Estimated by a model fitted to DFT

{"formula": "Rb₂P₃(111)/trigonal La₂O₃(0001) interface", "xc": "ML-r²SCAN+rVV10", "ideal work of separation (W_sep) [J/m²]": 0.44}
{"formula": "CrB(010)/ZrRh₃(100) interface", "xc": "ML-r²SCAN+rVV10", "ideal work of separation (W_sep) [J/m²]": 4.79}